ML-r²SCAN with HSE06's shift gives amorphous Y53Nb37Ti10 oxide (remark: a learned potential made the glass; this method failed a lab check) an estimated E_Tauc of 4.46 eV.

ML-r²SCAN with HSE06's shift gives amorphous 91.3HfO2-6.2ZrO2-2.6La2O3 (mol%) (remark: a learned potential made the glass; this method failed a lab check) an estimated E_Tauc of 5.43 eV.

ML-r²SCAN with HSE06's shift predicts that amorphous Si0.48B0.35Al0.17O1.079N0.441 (remark: a learned potential made the glass; this method failed a lab check) has an estimated E_Tauc of 5.58 eV.

ML-r²SCAN with HSE06's shift predicts that amorphous In84W11Zr5 oxide (remark: a learned potential made the glass; this method failed a lab check) has an estimated E_Tauc of 2.93 eV.

ML-r²SCAN with HSE06's shift gives amorphous Sb64S24Te12 (remark: a learned potential made the glass; this method failed a lab check) an estimated E_Tauc of 0.43 eV.

ML-r²SCAN with HSE06's shift gives amorphous As8Ge8Se39Te45 (remark: a learned potential made the glass; this method failed a lab check) an estimated E_Tauc of 0.88 eV.

ML-r²SCAN with HSE06's shift predicts that amorphous Si0.79Al0.21O0.6N0.863 (remark: a learned potential made the glass; this method failed a lab check) has an estimated E_Tauc of 5.05 eV.

ML-r²SCAN with HSE06's shift gives amorphous B0.64Si0.19Al0.17O0.7N0.597 (remark: a learned potential made the glass; this method failed a lab check) an estimated E_Tauc of 4.99 eV.

ML-r²SCAN with HSE06's shift gives amorphous 63.2Al2O3-12.3K2O-14MgO-10.5GeO2 (mol%) (remark: a learned potential made the glass; this method failed a lab check) an estimated E_Tauc of 4.96 eV.

ML-r²SCAN with HSE06's shift gives amorphous Ge20As15Sb9Hf56 (remark: a learned potential made the glass; this method failed a lab check) an estimated E_Tauc of 2.49 eV.

ML-r²SCAN with HSE06's shift gives amorphous 59ZrO2-18ZnO-14HfO2-9BaO (mol%) (remark: a learned potential made the glass; this method failed a lab check) an estimated E_Tauc of 5.13 eV.

ML-r²SCAN with HSE06's shift predicts that amorphous Zr59Ni20Se19Nb2 oxide (remark: a learned potential made the glass; this method failed a lab check) has an estimated E_Tauc of 4.43 eV.

ML-r²SCAN with HSE06's shift predicts that amorphous Si0.45Y0.35B0.2O1.212N0.342 (remark: a learned potential made the glass; this method failed a lab check) has an estimated E_Tauc of 5.08 eV.

ML-r²SCAN with HSE06's shift gives amorphous Ge24Sb5S71 (remark: a learned potential made the glass; this method failed a lab check) an estimated E_Tauc of 2.37 eV.

ML-r²SCAN with HSE06's shift gives amorphous Co57Si43 oxide (remark: a learned potential made the glass; this method failed a lab check) an estimated E_Tauc of 4.17 eV.

ML-r²SCAN with HSE06's shift predicts that amorphous 71SiO2-23.2Ta2O5-5.8La2O3 (mol%) (remark: a learned potential made the glass; this method failed a lab check) has an estimated E_Tauc of 5.22 eV.

ML-r²SCAN with HSE06's shift gives amorphous Si0.4Zr0.23Al0.2B0.17O0.815N0.667 (remark: a learned potential made the glass; this method failed a lab check) an estimated E_Tauc of 3.81 eV.

ML-r²SCAN with HSE06's shift predicts that amorphous Si0.56Ta0.32B0.12O1.743N0.238 (remark: a learned potential made the glass; this method failed a lab check) has an estimated E_Tauc of 4.40 eV.

ML-r²SCAN with HSE06's shift predicts that amorphous 91.7HfO2-4.2Nb2O5-4.2TiO2 (mol%) (remark: a learned potential made the glass; this method failed a lab check) has an estimated E_Tauc of 4.44 eV.

ML-r²SCAN with HSE06's shift predicts that amorphous Hf85Ca15 oxide (remark: a learned potential made the glass; this method failed a lab check) has an estimated E_Tauc of 5.55 eV.

ML-r²SCAN with HSE06's shift gives amorphous 64.4Al2O3-30.5MgO-5.1Nb2O5 (mol%) (remark: a learned potential made the glass; this method failed a lab check) an estimated E_Tauc of 4.70 eV.

ML-r²SCAN with HSE06's shift predicts that amorphous Ga26Te41Se33 (remark: a learned potential made the glass; this method failed a lab check) has an estimated E_Tauc of 0.84 eV.

ML-r²SCAN with HSE06's shift predicts that amorphous Hf0.89Al0.11O0.464N0.987 (remark: a learned potential made the glass; this method failed a lab check) has an estimated E_Tauc of 3.02 eV.

ML-r²SCAN with HSE06's shift predicts that amorphous Al74Si11La9Hf6 oxynitride with 7% N (remark: a learned potential made the glass; this method failed a lab check) has an estimated E_Tauc of 5.74 eV.

ML-r²SCAN with HSE06's shift predicts that amorphous Ta0.8La0.2O1.971N0.219 (remark: a learned potential made the glass; this method failed a lab check) has an estimated E_Tauc of 4.12 eV.

ML-r²SCAN with HSE06's shift predicts that amorphous 64TeO2-36ZrO2 (mol%) (remark: a learned potential made the glass; this method failed a lab check) has an estimated E_Tauc of 3.77 eV.

ML-r²SCAN with HSE06's shift predicts that amorphous Si0.64Ba0.25B0.11O1.071N0.416 (remark: a learned potential made the glass; this method failed a lab check) has an estimated E_Tauc of 5.12 eV.

ML-r²SCAN with HSE06's shift predicts that amorphous 70.9Al2O3-15.4TiO2-13.7GeO2 (mol%) (remark: a learned potential made the glass; this method failed a lab check) has an estimated E_Tauc of 4.40 eV.

ML-r²SCAN with HSE06's shift gives amorphous Si0.65B0.35O1.589N0.157 (remark: a learned potential made the glass; this method failed a lab check) an estimated E_Tauc of 6.51 eV.

ML-r²SCAN with HSE06's shift predicts that amorphous W66Ir30Bi4 oxide (remark: a learned potential made the glass; this method failed a lab check) has an estimated E_Tauc of 3.69 eV.

ML-r²SCAN with HSE06's shift gives amorphous Al58P42 oxide (remark: a learned potential made the glass; this method failed a lab check) an estimated E_Tauc of 6.84 eV.

ML-r²SCAN with HSE06's shift gives amorphous 35.1Nb2O5-33.8SiO2-17.6GeO2-13.5TiO2 (mol%) (remark: a learned potential made the glass; this method failed a lab check) an estimated E_Tauc of 4.39 eV.